Estimates, from a fitted model

# ML-estimated band gap [electron-volts]; ML-estimated Debye temperature θ_D [K]; ML-estimated atomic volume Ω [Å³]; ML-estimated zero-frequency dielectric constant
Si0.5Ge0.5O2 | 6.80 458 12.8 5.6
SrHoCu0.95Ag0.05Se3 | 2.05 227 24 13.7
tetragonal MgB2S4 (space group I4/mcm) | 3.63 434 17.2 8.7
Si0.8Ge0.2O2 | 7.33 522 12.8 5.1
CsDy0.97Lu0.03Te2 | 2.25 162 39 11.3
CrGeS4 | 1.50 294 21 10.4
Sr0.25MgCa0.75GeO4 | 5.50 504 12.9 8.6
Rb0.1Cs0.9PbI3 | 1.85 102 46 17.4
Ta2SrAg2O7 | 3.21 362 13.5 59
HGaBr4 | 4.96 126 30 4.69
CeGa3S6 | 2.27 289 22 12.5
Sb1.88Bi0.12Te3 | 0.23 165 32 199
AgCeTlS3 | 1.60 193 25 19.0
Cs2SnI5.26Cl0.74 | 1.33 101 43 8.7
Al0.3075C0.1025In0.05Ga0.54N | 3.82 624 11.5 10.3
Zn0.87Mg0.13Te | 2.40 218 29 9.8